| Compound | Space group | System | Theory | Remark | Result |
|---|---|---|---|---|---|
| GaAl14Ge | Amm2 | - | ML-r2SCAN | - | predicted bandgap 0.00 eV |
| Ca3GeS2 | Cmcm | - | ML-HSE06 | - | predicted bandgap 0.03 eV |
| tetragonal AgBS<sub>2</sub> | #122 | (001)-oriented surface | ML-r²SCAN+rVV10 | - | valence band maximum below the vacuum level 5.78 eV |
| trigonal Sb<sub>5</sub>Se<sub>5</sub>S<sub>2</sub> | #164 | - | ML-r²SCAN+rVV10 | - | E<sub>f</sub> -0.21 eV/atom |
| tetragonal YZnSn<sub>2</sub> | #123 | - | ML-r2SCAN | - | shear modulus 23.2 GPa |
| Pm-3m PrMg(110) on R-3c LaGaO3(01-12), fit 3 | - | - | ML-r²SCAN+rVV10 with HSE06 band edges | this method failed a lab check; 4f levels left out | n-type Schottky barrier 1.51 eV |
| orthorhombic barium rhodate | #62 | Vac<sub>O</sub><sup>0</sup>, oxygen chemical potential at its upper limit | ML-r2SCAN | - | E<sub>f</sub> 2.29 eV |
| Pd<sub>5</sub>B<sub>2</sub> on a GaAs(110) substrate | - | - | ML-r²SCAN with HSE06 band edges | this method failed a lab check | n-type Schottky barrier 0.68 eV |
| orthorhombic CrFeB<sub>3</sub> | #63 | (111)-oriented surface | ML-r2SCAN | - | surface formation energy 2.18 J/m² |
| orthorhombic Cu<sub>2</sub>CdSnSe<sub>2</sub>S<sub>2</sub> | #42 | In<sub>Cd</sub> | ML-DD-RSH-CAM | further charges may be stable | ε(1+/0) − E<sub>v</sub> 1.21 eV |
| BaHfBr6 | Fm-3m | - | ML-r2SCAN | - | effective mass of a hole (m*<sub>h</sub>) 2.38 m₀ |
| monoclinic Li<sub>10</sub>Ti<sub>2</sub>Cd<sub>5</sub>Si<sub>3</sub>O<sub>20</sub> | #11 | - | ML-HSE06 | - | predicted bandgap 4.07 eV |
| Mg2CdO3 | P-3m1 | - | ML-r²SCANh | - | static ε<sub>r</sub> 12.3 |
| monoclinic AcCu<sub>8</sub>Tl<sub>7</sub>O<sub>16</sub> | #10 | (001)-oriented surface | ML-r2SCAN | - | valence band maximum below the vacuum level 4.97 eV |
| ZnIn2O4 | Fd-3m | Fe on Zn's site | ML-r²SCAN with HSE06 band edges | further charges may be stable | ε(1+/0) − E<sub>v</sub> 2.59 eV |
| Al<sub>2</sub>O<sub>3</sub> with a PdHf metal gate | - | - | ML-r2SCAN | a learned potential made the glass; this method failed a lab check | Φ<sub>m</sub>,eff 3.87 eV |
| NdPd2Si2 | I4/mmm | - | ML-r2SCAN | - | shear modulus 64 GPa |
| hexagonal LaBi<sub>35</sub> | #187 | (20-21)-oriented surface | ML-r2SCAN | - | surface formation energy 0.31 J/m² |
| hexagonal niobium mononitride | #187 | (0001)-oriented surface | ML-r2SCAN | - | H<sub>2</sub>O adsorption energy (r2SCAN) -1.31 eV |
| orthorhombic La<sub>3</sub>Pd<sub>5</sub>Si | #74 | - | ML-r²SCAN+rVV10 | - | predicted bandgap 0.00 eV |
| orthorhombic ZrAg<sub>2</sub>As<sub>2</sub> | #62 | - | ML-r²SCAN+rVV10 | - | predicted bandgap 0.00 eV |
| amorphous La54Al34Y12 oxide | - | - | an ML model of a learned potential | - | density 5.12 g/cm^3 |
| orthorhombic HgBeS<sub>2</sub> | #33 | Cl<sub>S</sub>, growth conditions giving the lowest defect formation energy | ML-r²SCAN with HSE06 band edges | further charges may be stable | midgap formation energy 0.45 eV |
| orthorhombic Tl<sub>2</sub>SnTeS<sub>2</sub> | #63 | paired Te-on-Tl and Tl-on-Te antisites, charge: 0 | ML-r2SCAN | - | site-exchange energy for two neighboring atoms 1.68 eV |
| crystalline Ta3WN4 on amorphous Al2O3 with 2 O/nm² between them | - | - | ML-r2SCAN | a learned potential made the glass; this method failed a lab check | Φ<sub>m</sub>,eff 5.53 eV |
| cubic zinc orthoperiodate | #201 | - | ML-r2SCAN | without LO-TO splitting | highest phonon wavenumber at q = 0 (without LO–TO splitting) 767 cm-1 |
| orthorhombic TlAl<sub>3</sub>N<sub>4</sub> | #31 | - | ML-r2SCAN | - | predicted bandgap 1.99 eV |
| cubic cadmium selenide | #216 | - | ML-r2SCAN | - | predicted bandgap 1.05 eV |
| rhombohedral Li<sub>8</sub>ThTe<sub>6</sub> | #148 | - | ML-r2SCAN | - | ion-clamped dielectric constant (r²SCAN) 5.60 |
| PbSnO<sub>3</sub>–NaTaO<sub>3</sub> heterointerface, pseudomorphic on LaScO<sub>3</sub>(001) | - | - | an ML model of a dielectric-dependent hybrid+SOC | this method failed a lab check | E<sub>v</sub>(first layer) - E<sub>v</sub>(second layer) 0.53 eV |
| tetragonal Li<sub>4</sub>Mg<sub>3</sub>Te<sub>2</sub>As<sub>6</sub>O<sub>26</sub> | #136 | - | ML-r2SCAN | - | shear modulus 59 GPa |
| Au(001) coating on Li<sub>2</sub>CO<sub>3</sub>(001) | - | - | ML-r²SCAN+rVV10 | this method failed a lab check | reversible work per unit area to separate the interface into two free surfaces 0.43 J/m² |